Rough figures, taken from calculations and perturbed at random.

Here the CBO (MgO − RuAs2) for cubic MgO(100)/orthorhombic RuAs2(101) is given by approximate r2SCAN+rVV10 with HSE06 band edges as about 3.6 eV.
The approximate r2SCAN+rVV10 with HSE06 band edges functional places the CBO (BN − MgB7) for cubic BN(110)/orthorhombic MgB7(011) at about 1.72 eV.
With approximate DFT-HSE06, the (-/2-) charge transition level above the VBM for W on Hf's site next to Y on Hf's site in HfZrO4 (Pc, an ordered alloy) is about 5.20 eV.
For reference, the approximate r2SCAN+rVV10 with HSE06 band edges CBO (BN − CoAl2O4) for F-43m BN(100) on Fd-3m CoAl2O4(100) is about 0.4 eV.
System: the In dopant occupying Si site 2 in layer 3 of an amorphous Ti0.50(Si,Ge)0.50 contact to Si0.5Ge0.5 (2 Ge and 2 Si nearest neighbors, sample 9); functional: approximate r2SCAN (VASP, relaxed, spin orbit: False); change in electron Schottky barrier height: 0.42 eV.
The approximate DFT-HSE06 functional places the pair binding energy for Be(In)^- + H(i)^+ → (Be(In)–H(i))^0 (isolated defects minus complex) for Be on In's site next to interstitial H in zinc-blende InP (F-43m) at 0.84 eV.
As for a Si atom occupying an In lattice site paired with a Te atom occupying an As lattice site in CuAu-I ordered In0.5Ga0.5As (an ordered alloy), the pair binding energy for Fermi level in the middle of the gap (isolated defects minus complex) with approximate DFT-HSE06 comes out at about -0.7 eV.
Entry for a Mg atom occupying a Hf lattice site paired with a N atom occupying an O lattice site in ordered Hf0.5Zr0.5O2 (Pc, an ordered alloy): approximate DFT-HSE06 metastable (2-/3-) charge transition level above the VBM = 2.3 eV.
With the approximate DFT-HSE06 functional, the pair binding energy for neutral pair from neutral constituents (isolated defects minus complex) for Se on As's site next to Si on Ga's site in zinc-blende GaAs (F-43m) works out to 0.49 eV.
Note on Mn substituting for Al, Ga or In at the In0.5Al0.5As/In0.5Ga0.5As(001) interface (1.44×10¹⁴ per cm²): energy change on moving the impurity from the interior of In0.5Ga0.5As to the interior of In0.5Al0.5As with approximate DFT-r2SCAN is 0.20 eV.
When an InxAl1−xAs (x = 0.1875)/AlAs1−xSbx (x = 0.1875) heterostructure, pseudomorphic on In0.1875Al0.8125As(001) is treated with approximate HSE06 + SOC, the VBO (In0.1875Al0.8125As − AlAs0.8125Sb0.1875) is -0.49 eV.
We report the approximate DFT-HSE06 migration barrier within the (0 0 1) plane for interstitial S diffusion in ZnO (P63mc, wurtzite, 2+ charge state) as about 1.2 eV.
For a Σ3(111) grain boundary in W with its tight atom taken out, in a 2-fold cell, the approximate r2SCAN (Ansatz, on a learned potential's structure, mesh ang: 32) GB segregation energy E_seg per defect is -3.08 eV.
For an Al atom occupying a Hf lattice site paired with a Ti atom occupying a Hf lattice site in ordered Hf0.5Zr0.5O2 (Pc, an ordered alloy) (remark: Al_Hf–Ti_Hf can rearrange into a lower defect), the pair binding energy for neutral pair from neutral constituents (isolated defects minus complex) expected from approximate DFT-HSE06 is 0.58 eV.
For Pnma YScO3(100) on F-43m BP(110), approximate r2SCAN+rVV10 with HSE06 band edges gives the CBO (YScO3 − BP) as 1.48 eV.
The approximate DFT-r2SCAN functional places the energy change on moving the impurity from the interior of InP to the interior of In0.5Al0.5As for a substitutional Sb impurity (As or P site) at the In0.5Al0.5As/InP(001) interface (1.43×10¹⁴ per cm²) at 0.03 eV.
